Rough figures, taken from calculations and perturbed at random.

The predicted electron barrier from the first layer into the second for the Ga0.75In0.25P/GaP0.375As0.625 heterojunction, (001) orientation, at the in-plane lattice constant of GaAs, using approximate HSE06 + SOC, is -0.1 eV.
Entry for the Ca0.5Ba0.5SnO3/Pb0.5Ba0.5HfO3 heterojunction, (001) orientation, at the in-plane lattice constant of Ba0.5Pb0.5HfO3 (remark: this method failed a lab check: barrier for electrons): approximate dielectric-dependent hybrid + SOC electron barrier from the first layer into the second = about 1.72 eV.
Going by approximate HSE06 + SOC, the electron barrier from the first layer into the second for InAs/In0.625Ga0.375As0.375Sb0.625 on InAs0.8125Sb0.1875(001) should be about 0.6 eV.
In this work, the electron barrier from the first layer into the second for Ge/AlAs0.9375P0.0625 on GaAs(110) (remark: this method failed a lab check: barrier for electrons) at the approximate HSE06 + SOC level is about -0.01 eV.
What does approximate dielectric-dependent hybrid + SOC give for the electron barrier from the first layer into the second of KNbO3/Ba0.5Pb0.5Ti0.75Ge0.25O3 on Ba0.5Pb0.5Ti0.75Ge0.25O3(001) (remark: this method failed a lab check: barrier for electrons)? 0.44 eV.
The entry for Al0.6875Ga0.3125Sb/In0.8125Ga0.1875As0.4375Sb0.5625 on GaSb(001) records the approximate HSE06 + SOC electron barrier from the first layer into the second as -0.85 eV.
System: the gallium arsenide/In0.3125Al0.25Ga0.4375P heterojunction, (001) orientation, at the in-plane lattice constant of GaAs; functional: approximate HSE06 + SOC; electron barrier from the first layer into the second: about 0.0 eV.
